Estimates, from a fitted model

# ML-estimated fundamental band gap [electron-volts]; ML-estimated bulk modulus [gigapascals]; ML-estimated θ_D [K]; ML-estimated atomic volume [Å³]; ML-estimated modulus of rigidity [GPa]
S<sub>6</sub>TbY<sub>3</sub> = 2.3 77 309 22.7 34.4
BaGe<sub>2</sub>OS<sub>6</sub>Sr<sub>2</sub> = 3.4 45 262 24.8 21.0
FNdSe = 2.3 90 314 19.45 48.7
Ca<sub>2</sub>Cu<sub>2</sub>O<sub>2</sub>Se<sub>2</sub>Zn = 2.3 75 288 15.77 39.0
Nb<sub>0.4</sub>Cs<sub>0.6</sub>S<sub>2</sub> = 2.1 15 163 29.9 7.9
Ag<sub>3</sub>As<sub>0.2</sub>Sb<sub>0.8</sub>S<sub>3</sub> = 2.0 28 130 21.9 7.0
MoSe<sub>2</sub>Tl = 0.59 51 165 23.3 22.2
CoCuO<sub>4</sub>Rh = 0.69 160 359 10.36 44.6